Machine-learning estimates, not calculations

At the ML-estimated HSE06 level, a complex of substitutional lutetium on the hafnium sublattice and a potassium atom at an interstitial site in HfO2 in Pca21 shows a binding energy (positive if they attract) (Lu_Hf(0) + K_i(+1) → Lu_Hf–K_i(+1)) of 0.18 eV.

At the ML-estimated HSE06 level, a complex of aluminum replacing a boron atom and an oxygen atom occupying a nitrogen site in bulk hexagonal BN shows a pair binding energy (Al_B(0) + O_N(+1) → Al_B–O_N(+1)) of 1.15 eV.

At the ML-predicted HSE06 level, Na on Ga's site next to a vacancy of Ga in alpha-GaN shows an energy gain upon Na_Ga(-1) + v_Ga(+1) → Na_Ga–v_Ga(0) of 2.34 eV.

According to estimated HSE06, Sn substituting for Zn beside Mn substituting for Zn in wurtzite ZnO has a binding energy (positive if they attract) (Mn_Zn(0) + Sn_Zn(+2) → Mn_Zn–Sn_Zn(+2)) of 0.2 eV.

At the ML-estimated HSE06 level, diffusing As interstitials with charge +3 in monoclinic ZrO2 shows an energy barrier for diffusion (excluding formation) of 3.03 eV.

At the surrogate HSE06 level, the As-on-Si substitution in the first coordination shell of O substituting for N in β-Si3N4 (remark: shallow levels aren't counted) shows a transition level for 0/-2 relative to the VBM of 4.44 eV.

At the ML-predicted HSE06 level, a nearest-neighbor pair of silicon replacing a carbon atom and platinum substituting for silicon in 4H-SiC in P63mc (remark: shallow levels aren't counted) shows a transition level above valence band (-2/-3) of 3.13 eV.

At the ML-estimated HSE06 level, Fe_int(+1) in orthorhombic Si2N2O shows a rate-limiting migration barrier of 0.37 eV.

At the ML-predicted HSE06 level, Sn at a site normally held by Si paired with B occupying one Si site at nearest-neighbour distance in SiGe, ordered as zinc blende (the real alloy is random) shows a binding energy of the neutral pair of 0.09 eV.

According to surrogate HSE06, Na occupying one Be site with the O monovacancy as its nearest neighbour in α-BeO (remark: shallow levels aren't counted) has a transition level above valence band (+1/0) of 4.97 eV.

According to surrogate HSE06, the Sn_Ga-N_i pair in β-Ga2O3 has an association energy for Sn_Ga(+1) + N_i(+1) → Sn_Ga–N_i(+2) of -0.51 eV.

At the ML-predicted HSE06 level, interstitial Na next to interstitial W in 2H-WS2 in P63/mmc (remark: shallow levels aren't counted) shows a transition level below conduction band (+1/0) of 0.64 eV.

According to estimated r2SCAN, molybdenum hopping via vacancies in Au in Fm-3m (fcc, on Au's site, paired with a vacancy of Au) has a migration barrier of 1.04 eV.

According to ML-predicted HSE06, the nearest-neighbour configuration of an extra Cr atom between lattice sites and a single Cr interstitial in diamond cubic Si in Fd-3m has a binding energy, neutral complex from neutral partners of 0.98 eV.

At the ML-HSE06 level, the nearest-neighbour pair of the Ta_Al substitutional defect and Mo at a site normally held by Al in sapphire (Al2O3) (remark: shallow levels aren't counted) shows a (-2/-3) level measured from the valence band maximum of 7.69 eV.

According to ML-estimated HSE06, the Sc_Hf-Co_i pair in Hf0.5Zr0.5O2 in hafnia's polar orthorhombic form, with Hf and Zr in alternate (001) planes has a binding energy (positive if they attract) (Sc_Hf(-1) + Co_i(-1) → Sc_Hf–Co_i(-2)) of 0.1 eV.

At the ML-predicted HSE06 level, a nearest-neighbor pair of oxygen in place of one carbon atom and nitrogen substituting for carbon in diamond shows a binding energy of the neutral pair of 3.74 eV.

At the surrogate HSE06 level, a single Be interstitial and an extra Be atom between lattice sites side by side in zinc-blende ZnSe shows a stabilization energy of the pair in Be_i(+2) + Be_i(+2) → Be_i–Be_i(+4) of -1.4 eV.

At the estimated HSE06 level, an extra, interstitial Na atom beside Hf replacing an In atom in InGaZnO4 in P2/m (an ordered alloy) shows a E_B (neutral) of -0.23 eV.

According to surrogate r2SCAN, vacancy-mediated Sr diffusion in NiSi in Pnma (orthorhombic, on Si's site, paired with a vacancy of Si) has a rate-limiting migration barrier of 2.2 eV.

At the ML-estimated HSE06 level, the Al_In-Se_P complex in zinc-blende InP in F-43m shows a complex binding energy with E_F at the conduction band's bottom of -0.05 eV.

At the ML-predicted hybrid DFT (HSE06) level, the oxygen vacancy adjacent to an interstitial vanadium atom in low quartz (silica) shows a complex binding energy (energy released on pairing) for neutral pair from neutral constituents of 1.23 eV.

According to ML-HSE06, a La atom occupying a Si site beside Ag at a Hf site in hafnon, HfSiO4 has a binding energy (positive if they attract) (Ag_Hf(0) + La_Si(+1) → Ag_Hf–La_Si(+1)) of 1.73 eV.

According to estimated HSE06, a nearest-neighbor pair of an extra, interstitial Ni atom and an extra, interstitial C atom in cuprite Cu2O has a binding energy of the pair in charge state +2 of 0.38 eV.

At the ML-estimated HSE06 level, a nearest-neighbor pair of lithium replacing an aluminum atom and an indium atom occupying an aluminum site in wurtzite AlN in P63mc shows a binding energy (attraction positive) for In_Al(0) + Li_Al(0) → In_Al–Li_Al(0) of 0.08 eV.

According to surrogate r2SCAN, C substituting As and migrating via a As vacancy [+2] in GaAs (zinc-blende) has a migration barrier of 2.33 eV.

According to ML-predicted HSE06, interstitial copper beside a V_Mo vacancy in 2H-MoS2 in P63/mmc has a binding energy for all-neutral constituents of 2.35 eV.

According to surrogate HSE06, a nearest-neighbor pair of interstitial K and C replacing an As atom in In0.5Ga0.5As, with In and Ga in alternate (001) planes (the real alloy is mostly random) has a neutral binding energy of 0.99 eV.

According to ML-predicted r2SCAN, Au_N–V_N pair in TaN in P-6m2 (WC-type) has a migration energy of 4.73 eV.

At the ML-predicted HSE06 level, Ge on La's site next to Ni on La's site in hexagonal La2O3 (remark: shallow levels aren't counted) shows a ε(0/-2) referenced to the valence band edge of 3.45 eV.